# Estimates from a network trained on simulations (not calculations)

interface of In$_{x}$Al$_{1-x}$As (x = 0.75) with In$_{0.875}$Ga$_{0.125}$As$_{0.375}$P$_{0.625}$, (110) orientation, at the in-plane lattice constant of InP by ML-HSE06 + spin-orbit coupling → estimated band gap E$_{g}$ of In$_{0.75}$Al$_{0.25}$As 0.9 eV
Ag$_{2}$CoCS$_{4}$ [Pc, No. 7] by ML-r²SCAN shifted to the HSE06 gap → Δn (long-wavelength limit) 0.19